Machine-learning estimates, not calculations

1. rhombohedral LaAlO₃ [R3̄c, No. 167], (Sb_{La} + Lu_{La}) complex: ML-predicted HSE06 E_bind for (Lu_{La}-Sb_{La})⁺² from Lu_{La}⁰ + Sb_{La}⁺² (> 0 is attractive) 0.11 eV